Machine-learning estimates, not calculations

## CuAu(101) on Ga-ended Ti2GaC(0001) (211 MAX structure)
ML-estimated r²SCAN+rVV10 results
remark: this method has passed no lab check, and failed one on pairs that react
interface separation energy: 2.6 J m-2

## film of bcc Cs(110) on tetragonal NiSi3P4(102)
ML-estimated r²SCAN+rVV10 results
remark: this method failed a lab check: work of separation
work of separation per unit area: 1 J m-2

## film of MgCu2-type HfMo2(110) on orthorhombic HfSi(110)
ML-estimated r²SCAN+rVV10 results
work of separation per unit area: 4.6 J m-2

## Ru(0001) on Ti2N(101) (anti-rutile structure)
ML-estimated r²SCAN+rVV10 results
remark: this method has passed no lab check, and failed one on pairs that react
interface separation energy: 4.1 J m-2